Neural-network predictions for real and hypothetical materials (not simulated directly):

RuAl2 (111) covered by YPt2 (111) by ML-r2SCAN+rVV10 with HSE06 band edges (remark: this method failed a lab check) → E_c − E_F at the interface 0.91 eV
Cu2HgSiTe4 (001) covered by CrB (010) by ML-r2SCAN+rVV10 with HSE06 band edges (remark: this method failed a lab check) → E_c − E_F at the interface 0.33 eV
CaSO4 (010) covered by ScS (100) by ML-r2SCAN+rVV10 with HSE06 band edges (remark: this method failed a lab check) → E_c − E_F at the interface 1.94 eV
SrY2O4 (101) covered by Cu (100), lattice match 3 by ML-r2SCAN+rVV10 with HSE06 band edges (remark: this method failed a lab check) → E_c − E_F at the interface 1.96 eV
RbSmO2 (0001) covered by body-centered cubic W (110) by ML-r2SCAN+rVV10 with HSE06 band edges (remark: this method failed a lab check; 4f levels left out) → E_c − E_F at the interface 4.15 eV
LaOCl (001) covered by Fe3Al2Si4 (001) by ML-r2SCAN+rVV10 with HSE06 band edges (remark: this method failed a lab check) → E_c − E_F at the interface 1.15 eV
InSe (0001) (P63/mmc) covered by Pd3Sn (111) by ML-r2SCAN+rVV10 with HSE06 band edges (remark: this method failed a lab check) → E_c − E_F at the interface -0.12 eV
InP (110) covered by tetragonal MoO2 (101) by ML-r2SCAN+rVV10 with HSE06 band edges (remark: this method failed a lab check) → E_c − E_F at the interface 0.33 eV
Ba3GeO (010) covered by Ti2GaN (0001) by ML-r2SCAN+rVV10 with HSE06 band edges (remark: this method failed a lab check) → E_c − E_F at the interface 0.68 eV
PtGeSe (100) covered by hexagonal NbN (10-10), lattice match 2 by ML-r2SCAN+rVV10 with HSE06 band edges (remark: this method failed a lab check) → E_c − E_F at the interface 0.29 eV
Bi2Se3O10 (110) covered by TiC (100) by ML-r2SCAN+rVV10 with HSE06 band edges (remark: this method failed a lab check) → E_c − E_F at the interface 1.63 eV
BaCO3 (100) covered by PdCoO2 (01-12) by ML-r2SCAN+rVV10 with HSE06 band edges (remark: this method failed a lab check) → E_c − E_F at the interface 3.45 eV
B4C (010) covered by Ag2F (01-11) by ML-r2SCAN+rVV10 with HSE06 band edges (remark: this method failed a lab check) → E_c − E_F at the interface 2.52 eV
PbPo (111) covered by TiGe2 (010) by ML-r2SCAN+rVV10 with HSE06 band edges (remark: this method failed a lab check) → E_c − E_F at the interface -0.25 eV
TbN (100) covered by W2B (001) by ML-r2SCAN+rVV10 with HSE06 band edges (remark: this method failed a lab check; 4f levels left out) → E_c − E_F at the interface -0.28 eV
P6/mmm ScB2(11-20) on Fdd2 Ag2O3(010), fit 2 by ML-r2SCAN+rVV10 with HSE06 band edges (remark: this method failed a lab check) → E_c − E_F at the interface 0.26 eV
Ga4GeO8 (20-1) covered by YP (100) by ML-r2SCAN+rVV10 with HSE06 band edges (remark: this method failed a lab check) → E_c − E_F at the interface -0.09 eV
YVO4 (110) covered by Ti2GaC (10-10) by ML-r2SCAN+rVV10 with HSE06 band edges (remark: this method failed a lab check) → E_c − E_F at the interface 0.34 eV
InSe (0001) (P-6m2) covered by LaSn3 (100) by ML-r2SCAN+rVV10 with HSE06 band edges (remark: this method failed a lab check) → E_c − E_F at the interface -0.15 eV
P63/mmc Ho(10-10) on F-43m CdTe(100) by ML-r2SCAN+rVV10 with HSE06 band edges (remark: this method failed a lab check; 4f levels left out) → E_c − E_F at the interface 0.21 eV
WS2 (0001) covered by PdSi (011) by ML-r2SCAN+rVV10 with HSE06 band edges (remark: this method failed a lab check) → E_c − E_F at the interface 0.54 eV
LiCl (100) covered by Er (0001) by ML-r2SCAN+rVV10 with HSE06 band edges (remark: this method failed a lab check; 4f levels left out) → E_c − E_F at the interface 2.37 eV
BaTi2O5 (001) covered by CoAl (100) by ML-r2SCAN+rVV10 with HSE06 band edges (remark: this method failed a lab check) → E_c − E_F at the interface 0.46 eV
hexagonal BN (0001) covered by Ag (100) by ML-r2SCAN+rVV10 with HSE06 band edges (remark: this method failed a lab check) → E_c − E_F at the interface 2.33 eV